Estimated by a model fitted to DFT

compound	space group	system	functional	remark	result
ZrSiO4	I41/amd	S on O's site next to interstitial Li	estimated HSE06	-	binding energy of the complex (energy released on pairing) for (S_O–Li_i)⁻ from S_O⁰ + Li_i⁻ 0.43 eV
elemental silicon (Si)	-	vacancy–cobalt complex (V_Si–Co_i)	ML-predicted HSE06	-	binding energy of the complex (energy released on pairing) for (V_Si–Co_i)⁻ from V_Si²⁻ + Co_i⁺ 2.04 eV
HfSiO4	I41/amd	Mg on Si's site next to a vacancy of O	estimated HSE06	-	binding energy of the complex (energy released on pairing) for (Mg_Si–V_O)²⁻ from Mg_Si²⁻ + V_O⁰ 0.29 eV
aluminium oxide (Al2O3)	No. 12	silver hopping between interstitial positions, θ-phase, q=+2	ML-estimated r2SCAN	-	migration barrier 0.46 eV
wurtzite AlN	P63mc	C on Al's site next to interstitial N	estimated HSE06	shallow levels aren't counted	(0/2−) defect level above the top of the valence band 4.08 eV
HfO2	Pca21	Se on O's site next to interstitial Fe	estimated HSE06	-	binding energy of the complex (energy released on pairing) for (Se_O–Fe_i)²⁺ from Se_O⁰ + Fe_i²⁺ 0.55 eV
tetragonal strontium titanium oxide	No. 140	silver–scandium complex (Ag_Sr–Sc_Ti)	surrogate HSE06	-	binding energy of the complex (energy released on pairing) for (Ag_Sr–Sc_Ti)²⁻ from Ag_Sr⁻ + Sc_Ti⁻ -0.08 eV
wurtzite BeO	P63mc	Sc on Be's site next to interstitial Cl	ML-estimated HSE06	-	binding energy of the complex (energy released on pairing) for EF = Ev + Eg/2 0.57 eV
zinc(II) selenide (ZnSe)	-	iron hopping between interstitial positions, q=+1	surrogate r2SCAN	-	migration barrier 0.37 eV
anatase titania	No. 141	manganese–manganese complex (Mn_Ti–Mn_i)	ML-HSE06	shallow levels aren't counted	(2+/+) defect level below the bottom of the conduction band 1.51 eV
Ga2O3	C2/m	Pd migration by the interstitial mechanism, β-phase, charge +2	estimated r2SCAN	-	migration barrier 0.87 eV
zinc-blende GaSb	F-43m	As on Sb's site next to Br on Sb's site	estimated HSE06	-	binding energy of the complex (energy released on pairing) for (As_Sb–Br_Sb)⁰ from As_Sb⁰ + Br_Sb⁰ 0.17 eV
α-quartz SiO2	P3221	Mg on Si's site next to interstitial Cu	ML-predicted HSE06	shallow levels aren't counted	(−/3−) defect level above the top of the valence band 7.49 eV
4H-carborundum	-	aluminum–bismuth complex (Al_Si–Bi_C)	ML-predicted HSE06	-	binding energy of the complex (energy released on pairing) for (Al_Si–Bi_C)⁰ from Al_Si⁻ + Bi_C⁺ 0.77 eV
gallium(III) arsenide (GaAs)	-	tellurium hopping between interstitial positions, q=+1	ML-HSE06	-	migration barrier 1.06 eV
zinc-blende ZnS	No. 216	fluorine–vacancy complex (F_S–V_Zn)	ML-predicted HSE06	-	binding energy of the complex (energy released on pairing) for n-type limit, EF = Ec 0.56 eV